Learned estimates of DFT results for materials that may not exist (not first-principles results):

With ML-DFT (r2SCAN), we obtain for TlNi3O6 (space group C2/m) a shear modulus of 50 GPa.
With ML-hybrid DFT (HSE06), we obtain for amorphous As80Sr13Y7 oxide (remark: a learned potential made the glass) an estimated band gap including tail states of 4.4 eV.
With ML-r²SCAN+rVV10, we obtain for As2P2S3(11-1) surface (space group P2) an E_vac − E_VBM of 5.8 eV.
With ML-DFT (r2SCAN), we obtain for S2CuB2(031) surface (space group Pmmm) a workfunction of 5.0 eV.